Q: What does ML-r²SCAN+rVV10 with HSE06 band edges give for Os(0001) on a KCl(001) substrate?
A: The n-type SBH is 3.30 eV.

Task: estimate the ML-r²SCAN+rVV10 with HSE06 band edges result for Ir(111) on In2O3(11−20) (corundum structure).
Answer: n-type SBH -0.07 eV

Q: What does ML-r²SCAN+rVV10 with HSE06 band edges give for Cu3Au(111) on a ThO2(110) substrate?
A: The n-type SBH is 3.48 eV.

Task: estimate the ML-r²SCAN+rVV10 with HSE06 band edges result for Ga(010) on a Mg-terminated KMgF3(001) substrate.
Answer: n-type SBH 5.21 eV

Task: estimate the ML-r²SCAN+rVV10 with HSE06 band edges result for Ag(111) on a Sb2O3(100) substrate.
Answer: n-type SBH 1.05 eV

Task: estimate the ML-r²SCAN+rVV10 with HSE06 band edges result for Cr(110) on a corundum-type Ga2O3(01−12) substrate.
Answer: n-type SBH 0.69 eV

Task: estimate the ML-r²SCAN+rVV10 with HSE06 band edges result for Cu3Au(111) on a La-terminated La2SiO5(010) substrate.
Answer: n-type SBH 2.66 eV

Task: estimate the ML-r²SCAN+rVV10 with HSE06 band edges result for Pd(001) on a BiOCl(001) substrate.
Answer: n-type SBH 0.13 eV

Task: estimate the ML-r²SCAN+rVV10 with HSE06 band edges result for Pd(111) on a KMgF3(110) substrate.
Answer: n-type SBH 4.14 eV

Task: estimate the ML-r²SCAN+rVV10 with HSE06 band edges result for Re(0001) on a LaGaO3(120) substrate.
Answer: n-type SBH 2.26 eV

Q: What does ML-r²SCAN+rVV10 with HSE06 band edges give for Al(001) on a CeO2(111) substrate?
A: The n-type SBH is 0.71 eV.

Task: estimate the ML-r²SCAN+rVV10 with HSE06 band edges result for Co(0001) on a diamond-type C(111) substrate.
Answer: n-type SBH 3.94 eV

Task: estimate the ML-r²SCAN+rVV10 with HSE06 band edges result for Cr(110) on an Y2SiO5(001) substrate.
Answer: n-type SBH 2.65 eV

Task: estimate the ML-r²SCAN+rVV10 with HSE06 band edges result for Pt(001) on a BaO-terminated BaZrO3(001) substrate.
Answer: n-type SBH 2.09 eV

Task: estimate the ML-r²SCAN+rVV10 with HSE06 band edges result for Cd(0001) on a Si2N2O(110) substrate.
Answer: n-type SBH 4.12 eV

Task: estimate the ML-r²SCAN+rVV10 with HSE06 band edges result for Pd(001) on Bi2O3(−101) (bismite structure).
Answer: n-type SBH 1.87 eV